1. Ba2TiO4 in P42/ncm: ML-r²SCAN clamped-ion permittivity ε_∞ computed with the r2SCAN functional 4.66
2. amorphous S81Zn19 oxide: ML-r²SCAN+rVV10 (remark: a learned potential made the glass) per-atom formation energy -1.74 eV atom⁻¹
3. Ge2Se3S in C2: ML-r²SCAN+rVV10 valence-band hole effective mass 0.93 m0
4. monolayer MoS2 on WSi2(110): ML-r²SCAN+rVV10 unrelaxed work of adhesion 0.95 J/m2
5. ordered CdTe0.25Se0.75 in P-43m, Cd-site Sm: ML-HSE06 (remark: further charges may be stable; 4f levels left out) (1+/0) thermodynamic transition level above the valence band edge 1.40 eV
6. ordered Cd0.5Zn0.5Te in R3m, Cd-site Li, growth conditions most conducive to defect formation: ML-r²SCAN+rVV10 with HSE06 band edges (remark: further charges may be stable) ΔH_f (E_F = E_VBM + E_g/2) -0.05 eV
7. Li4MgAs2 in R-3m, (0001) face: ML-r²SCAN+rVV10 ionization potential (IP) 3.38 eV
8. bilayer LuOI: ML-r²SCAN+rVV10 (remark: this method failed a lab check) interlayer separation energy 0.265 J/m2
9. film of RuAl(110) on corundum-structured In2O3(0001): ML-r²SCAN+rVV10 (remark: this method failed a lab check) work of separation (WoS) 1.54 J/m2
10. film of tetragonal TaO2(100) on cubic AlSb(110): ML-r²SCAN+rVV10 with HSE06 band edges (remark: this method failed a lab check) electron barrier height 1.08 eV
11. Er2GaGe2Pt2 in Cmmm: ML-r²SCAN free-carrier plasma frequency 3.97 eV
12. TiSi2(010) [Cmcm] grown on cubic Au(110), coincidence cell 4: ML-r²SCAN+rVV10 (remark: this method failed a lab check) work of interfacial separation 2.86 J/m2
13. Rb4MgNb3O12 in Im-3m: ML-HSE06 predicted band gap E_g 0.00 eV
14. AuCu3 on AlN(0001): ML-r²SCAN with HSE06 band edges (remark: this method failed a lab check) electron barrier height 2.45 eV
15. amorphous Co87Pd13: ML-r²SCAN (remark: a learned potential made the glass) mass density 9.27 g/cc
16. La6InGa5 in Immm: ML-PBEsol ρ(300 K) 71 uOhm cm